Estimated by a model fitted to DFT

| crystal | theory | work of separation [J/m²] |
|---|---|---|
| GaP(111)B covered by TiO<sub>2</sub>(100) [P4<sub>2</sub>/mnm] | estimated r2SCAN+rVV10 | 0.52 |
| R-3m GeSb2Te4(0001) on F-43m CdSe(111)A | estimated r2SCAN+rVV10 | 0.29 |